formula & theory & remark & threshold-voltage change (ΔV$_{TH}$) [V] \\
\hline
a-SiO$_2$/a-HfO$_2$ heterostructure with a ternary oxide interlayer of 75 cation% Sr and 25 cation% Ge & ML-r²SCAN & a learned potential made the glass; this method failed a lab check; the HfO2 is largely crystalline & -0.923 \\
amorphous SiO2/HfO2 with an oxide layer of 75% Eu and 25% Li & ML-r²SCAN & a learned potential made the glass; this method failed a lab check; the HfO2 is largely crystalline & -0.580 \\
a-SiO$_2$/a-HfO$_2$ heterostructure with a ternary oxide interlayer of 50 cation% Tc and 50 cation% Mg at a cation sheet density of 3.6×10¹⁴ cm⁻² & ML-r²SCAN & a learned potential made the glass; this method failed a lab check; the HfO2 is largely crystalline & -0.288 \\
amorphous SiO$_2$/HfO$_2$ gate stack with 10.9×10¹⁴ cations/cm² in its AlO_x dipole layer & ML-r²SCAN & a learned potential made the glass; this method failed a lab check; the HfO2 is largely crystalline & 0.200 \\